Rough figures, taken from calculations and perturbed at random

Calculations on F_i(-1) in BAs (F-43m) (zinc-blende) with approximate r2SCAN yield a migration barrier (in all three dimensions) of 0.89 eV.